Surrogate-model predictions

Within surrogate r²SCAN+rVV10, tantalum(110) [Im-3m] on top of trinickel silicide (100) [Pm-3m] is found to have a work of separation of 5.73 J/m².
Within surrogate r²SCAN+rVV10, aluminum(100) [Fm-3m] on top of SrZn2P2(0001) [P-3m1] (remark: this method failed a lab check: work of separation) is found to have a work of separation of 0.98 J/m².
Pm-3m Ti3AlN(110) on P4/mmm FePt(100) was studied in surrogate r²SCAN+rVV10, where its work of separation equals 5.26 J/m².
Co2MnAl(110) [Fm-3m] on top of diiridium phosphide (110) [Fm-3m] was studied in surrogate r²SCAN+rVV10, where its work of separation equals 4.6 J/m².
Within surrogate r²SCAN+rVV10, iron monostannide (0001) [P6/mmm] on top of silicon disulfide (100) [Ibam] (remark: this method failed a lab check: work of separation) is found to have a work of separation of 1.51 J/m².
Within surrogate r²SCAN+rVV10, P4/mmm MnPd(101) on Fm-3m RbBr(110) (remark: this method failed a lab check: work of separation) is found to have a work of separation of 0.66 J/m².
Within surrogate r²SCAN+rVV10, P6/mmm LaCu2(10-11) on Pm-3m ScPt(111) is found to have a work of separation of 2.64 J/m².
indium(001) [I4/mmm] on top of lithium telluride (111) [Fm-3m] was studied in surrogate r²SCAN+rVV10 (remark: this method failed a lab check: work of separation), where its work of separation equals 0.38 J/m².
Within surrogate r²SCAN+rVV10, P63/mmc Cd(10-10) on P-6m2 ZrTe(10-10) is found to have a work of separation of 0.61 J/m².
Within surrogate r²SCAN+rVV10, LaNi2(111) [Fd-3m] on top of HfW2(111) [Fd-3m] is found to have a work of separation of 4.49 J/m².
hafnium dodecaboride (100) [Fm-3m] on top of calcium hydride chloride (001) [P4/nmm] was studied in surrogate r²SCAN+rVV10 (remark: this method failed a lab check: work of separation), where its work of separation equals 0.57 J/m².
Within surrogate r²SCAN+rVV10, Ccce AuSn4(010) on I41/amd TbAsO4(110) (remark: this method failed a lab check: work of separation) is found to have a work of separation of 0.44 J/m².